Surrogate-model predictions

When the S-Ge pair (S_F–Ge_Ca) in α-CaF2 is calculated with estimated HSE06 hybrid DFT (remark: shallow levels aren't counted), the transition level (-/3-) above E_v is 8.31 eV. We ran estimated HSE06 hybrid DFT on the Ni-Hf pair (Ni_i–Hf_Ga) in GaN (remark: shallow levels aren't counted) and found that its double donor level (2+/+) above E_v is 1.26 eV. When the Zn-Mg pair (Zn_Zr–Mg_Zr) in monoclinic ZrO2 in No. 14 is calculated with ML-predicted HSE06 hybrid DFT (remark: shallow levels aren't counted), the double acceptor level (-/2-) above E_v is 1.46 eV. We ran estimated HSE06 hybrid DFT on the vacancy-S pair (V_Mg–S_O) in MgO (remark: shallow levels aren't counted) and found that its donor level (+/0) above E_v is 1.5 eV. When the Na-As pair (Na_Al–As_La) in rhombohedral perovskite LaAlO3 is calculated with ML-HSE06 hybrid DFT (remark: shallow levels aren't counted), the transition level (0/2-) above E_v is 2.76 eV. When the Na-Mg pair (Na_Al–Mg_Al) in AlN is calculated with ML-estimated HSE06 hybrid DFT (remark: shallow levels aren't counted), the acceptor level (0/-) above E_v is 1 eV. We ran ML-estimated HSE06 hybrid DFT on the vacancy-B pair (V_C–B_C) in diamond (C) (remark: shallow levels aren't counted) and found that its donor level (+/0) above E_v is 0.94 eV. We ran estimated HSE06 hybrid DFT on the La-Ba pair (La_Hf–Ba_Hf) in m-HfO2 (remark: shallow levels aren't counted) and found that its acceptor level (0/-) above E_v is 0.93 eV. When interstitial Cu next to interstitial Fe in rutile GeO2 in P42/mnm is calculated with ML-predicted HSE06 hybrid DFT (remark: shallow levels aren't counted), the donor level (+/0) above E_v is 3.56 eV. When the Cl-vacancy pair (Cl_i–V_Ga) in GaAs is calculated with ML-HSE06 hybrid DFT (remark: shallow levels aren't counted), the acceptor level (0/-) above E_v is 0.34 eV. When Cd on In's site next to interstitial Cu in bixbyite In2O3 in Ia-3 is calculated with surrogate HSE06 hybrid DFT (remark: shallow levels aren't counted), the double donor level (2+/+) above E_v is 0.64 eV. When the N-Fe pair (N_O–Fe_Al) in alpha-Al2O3 in No. 167 is calculated with ML-predicted HSE06 hybrid DFT (remark: shallow levels aren't counted), the triple donor level (3+/2+) above E_v is 0.92 eV.